Machine-learning estimates, not calculations

C [Fd-3m], Cl migration by the interstitial mechanism, diamond-cubic, charge 0 by ML-estimated r²SCAN -> migration barrier 3.75 eV
Si, pair made of interstitial H and interstitial Mn (H_{i}–Mn_{i}) by estimated HSE (remark: shallow levels aren't counted) -> (0/+1) charge transition level below the CBM 0.47 eV
C-type Y2O3, pair made of Ge incorporated on the Y sublattice and Sn incorporated on the Y sublattice (Ge_{Y}–Sn_{Y}) by ML-estimated HSE -> pair binding energy (Ge_{Y}[+1] + Sn_{Y}[+1] ⇌ (Ge_{Y}-Sn_{Y})[+2], energy released on pairing) 0.22 eV
theta-Al2O3, pair made of Ga incorporated on the Al sublattice and In incorporated on the Al sublattice (Ga_{Al}–In_{Al}) by surrogate HSE (remark: shallow levels aren't counted) -> (0/+1) charge transition level below the CBM 6.53 eV
monoclinic ZrO2 [P21/c], Ge on Zr's site next to Sb on Zr's site by ML-predicted HSE -> pair binding energy (neutral defects, energy released on pairing) 0.26 eV
GaN, pair made of Ag incorporated on the Ga sublattice and Si incorporated on the Ga sublattice (Ag_{Ga}–Si_{Ga}) by ML-HSE -> pair binding energy (Ag_{Ga}[-2] + Si_{Ga}[+1] ⇌ (Ag_{Ga}-Si_{Ga})[-1], energy released on pairing) 1.08 eV
zircon (ZrSiO4), pair made of Ga incorporated on the Si sublattice and Na incorporated on the Si sublattice (Ga_{Si}–Na_{Si}) by ML-estimated HSE -> pair binding energy (Ga_{Si}[-1] + Na_{Si}[-2] ⇌ (Ga_{Si}-Na_{Si})[-3], energy released on pairing) -0.41 eV
MgO, pair made of Lu incorporated on the Mg sublattice and Na incorporated on the Mg sublattice (Lu_{Mg}–Na_{Mg}) by ML-HSE -> pair binding energy (Lu_{Mg}[+1] + Na_{Mg}[-1] ⇌ (Lu_{Mg}-Na_{Mg})[0], energy released on pairing) 0.43 eV
HfO2 [Pca21, #29], pair made of Zr incorporated on the Hf sublattice and interstitial Mn (Zr_{Hf}–Mn_{i}) by ML-predicted HSE -> pair binding energy (neutral defects, energy released on pairing) 0.09 eV
quartz (SiO2) [P3221, #154], pair made of Se incorporated on the O sublattice and interstitial H (Se_{O}–H_{i}) by estimated HSE (remark: shallow levels aren't counted) -> (+1/+2) charge transition level above the VBM 0.22 eV
TiO2 [P42/mnm], Zn migration by the vacancy mechanism, rutile, on Ti's site, paired with a vacancy of Ti, charge -6 by ML-estimated HSE -> migration barrier 1.57 eV
hexagonal La2O3, pair made of a La-on-O antisite defect and Nb incorporated on the La sublattice (La_{O}–Nb_{La}) by ML-HSE (remark: shallow levels aren't counted) -> (+7/+8) charge transition level below the CBM 5.14 eV